Learned estimates of DFT results for possibly hypothetical materials (not simulated directly).

formula, symmetry, case, method, remark, result
gallium tantalate, Pnc2, -, ML-DFT (r2SCAN), -, vibrational free energy (298 K) 48 meV/atom
Ba6V2Ni3F29, Fdd2, -, ML-r2SCAN+U, -, distance to the next valence band of its spin 0.029 eV
Zr₂Mo₃Ge, P6₃/mmc, -, ML-DFT (r2SCAN), -, states at Fermi level with spin-orbit coupling 0.70 per eV per atom
TaVNiPt₅, P4/mmm, -, ML-DFT (r2SCAN), -, size of the spin polarisation at Fermi level 0.5 %
Sc3ZnPd2, P4/mmm, -, ML-DFT (r2SCAN), -, elastic constant (C11) 151 GPa
SrCuScSe₃, Cmcm, -, ML-DFT (r2SCAN), -, electron mass (along c) 1.66 m_e
nickel dioxide(114) surface, I4/mmm, -, ML-DFT (r2SCAN), -, estimated gap at face 0.51 eV
Ca₂CdAs₂, Cmc2₁, -, ML-DFT (r2SCAN), -, electron polaron mass 0.191 m_e
YCa₂Mg₃, Cmcm, -, ML-DFT (r2SCAN), -, cohesive energy with spin-orbit coupling 2.28 eV/atom
Fr₃Na₂Li₁₀As₅, I4mm, -, ML-r2SCAN+rVV10, -, mean sound speed 2.19 km/s
Nb₂LaCo₉, P4/mmm, -, ML-DFT (r2SCAN), -, permittivity at 633 nm (ε1) 5.9
Sr₄Ag₃Cd, Pmm2, neutral vacant Sr site (Va_{Sr}), ML-DFT (r2SCAN), -, change of the net moment by a vacancy 0.003 μB
amorphous Hf83Nb13Al4 oxide, -, -, ML-r2SCAN+rVV10, a learned potential made the glass, mean coordination of the cations 6.33
La₂Y₃Mg, P1̄, -, ML-DFT (r2SCAN), -, universal anisotropy index 1.20
Ta₅Al, Cmmm, -, ML-DFT (r2SCAN), -, interband ε2 (0.5 eV) 79
Ti₂In₃SnF₁₁, P1, -, ML-r2SCAN shifted to the HSE06 gap, -, Abbe number 10.2
ScSn₃Al₂, P6₃/mmc, -, ML-DFT (r2SCAN), -, absorption of a small sphere in water (400 to 700 nm) 8.88 μm²/μm³
Mg2InSn2, C2/m, -, ML-DFT (r2SCAN), -, permittivity at 633 nm (ε1) -23.6
C₅H₉NO₄(010) surface, Ibam, -, ML-DFT (r2SCAN), -, estimated gap at face 3.55 eV
SrPbHf₂O₆, R3, -, ML-DFT (r2SCAN), -, cohesive energy 6.62 eV/atom
Ba₂Bi₂S₅, P4/mmm, -, ML-DFT (r2SCAN), -, reflectance (650 nm) 32.8 %
Sr₂Ca₂Si₃Ge₃Pd₂, P3m1, -, ML-DFT (r2SCAN), -, transverse sound speed 2.83 km/s
Cs2SrMn(LiN)6, P21/c, -, ML-DFT (r2SCAN), -, distance to the next conduction band of its spin 0.01 eV
Ba₂Ni₂Ir, Immm, -, ML-DFT (r2SCAN), -, cohesive energy with spin-orbit coupling 3.98 eV/atom